Estimates, from a fitted model

Columns: ML-estimated lattice constant a [Å]; ML-estimated characteristic Debye temperature [K]; ML-estimated highest optical mode frequency [cm⁻¹]; ML-estimated thermal conductivity [W/(m K)]
V2Ge0.75P0.25C (P63/mmc) = 3.06 570 670 20.5
Sr0.73Yb0.1Er0.015F2.27 (Fm-3m) = 8.3 320 510 1.78
FeSe0.15Te0.85 (P4/nmm) = 3.88 190 260 2.74
Rb2PdCl4I2 (I4/mmm) = 7.9 140 310 0.75
LaIn0.5Ag0.5 (Pm-3m) = 5.13 180 120 9.4
GaCN (P6mm) = 3.68 530 1600 27.0
CsPdAs3 (P63mc) = 8.0 170 290 1.75
CaNiH4Pd (P213) = 6.3 370 1500 20.1
Nd2O6Al3 (R-3c) = 7.6 490 730 5.1
Er4CuSn (F-43m) = 10.0 210 180 2.67
OsRh3 (Pm-3n) = 3.45 460 240 98
BrH4AsO4 (I41/a) = 7.6 260 2900 1.69
MgRe2O6 (P42/mnm) = 4.64 510 770 8.7
TbW16O44 (R-3) = 8.8 350 1000 3.50
Sr2LiSbO4 (P4/nmm) = 6.22 320 670 1.71
chalcopyrite TlAgS2 = 5.98 170 310 1.12